Rough figures, taken from calculations and perturbed at random.

The short answer is that the approximate r2SCAN meta-GGA E<sub>seg</sub> (relative to bulk Si<sub>0.5</sub>Ge<sub>0.5</sub>) for O as an interstitial at the interface of Si0.5Ge0.5 on Si(110) (0.6×10¹⁴ per cm²) (remark: the alloy is an ordered stand-in) is about 0.0 eV.
The impurity energy at the interface relative to the Ge interior obtained with approximate r2SCAN meta-GGA for As_Ge or As_Si at the Si<sub>0.5</sub>Ge<sub>0.5</sub>/Ge(001) heterointerface (areal density 1.55 × 10¹⁴ cm⁻²) (remark: the alloy is an ordered stand-in) is -0.19 eV.
The approximate r2SCAN meta-GGA result for the E<sub>seg</sub> (relative to bulk GaAs) of antimony substituted for arsenic at the interface of AlAs grown on GaAs(001) (areal density 1.56 × 10¹⁴ cm⁻²) is about 0.0 eV.
Evaluating the impurity energy at the interface relative to the Ge interior for substitutional C on the Ge site at the GaAs/Ge(110) interface (areal density 1.46 × 10¹⁴ cm⁻²) with approximate HSE06 hybrid DFT gives -0.27 eV.
In the case of As in place of Ge or Si at the interface of Si0.5Ge0.5 on Ge(001) (0.78×10¹⁴ per cm²) (remark: the alloy is an ordered stand-in), the E<sub>seg</sub> (relative to bulk Si<sub>0.5</sub>Ge<sub>0.5</sub>) from approximate r2SCAN meta-GGA is about 0.01 eV.
Approximate r2SCAN meta-GGA E<sub>seg</sub> (relative to bulk GaAs) for F (interstitial) at the boundary between the GaAs layer and the underlying Ge(001) (areal density 1.55 × 10¹⁴ cm⁻²): -0.24 eV.
Approximate r2SCAN meta-GGA puts the E<sub>seg</sub> (relative to bulk AlAs) for a substitutional Fe impurity (Al or Ga site) at the AlAs/GaAs(001) interface (areal density 1.56 × 10¹⁴ cm⁻²) at about -0.05 eV.
